# Learned estimates of DFT results (not calculations)

Mn3Sb (10-11) surface (space group P63/mmc, hexagonal)
functional: ML-r2SCAN meta-GGA
work function φ: 3.92 eV

Ta3Pd (0 1 0) surface (space group Cmmm, orthorhombic)
functional: ML-DFT (PBEsol)
work function φ: 4.65 eV